Approximate values from a learned model for known or invented materials.

According to ML-HSE06 with spin-orbit coupling, the cerium neptunium sulfide Ce₄NpS₁₀ (I4/m) has an estimated band-gap energy of 1.53 eV. According to ML-DFT (r2SCAN), the Ba-Ta-Fe-Ir compound Ba₃Ta₆Fe₂Ir₄ (C2/m) has an incompressibility of 81 GPa.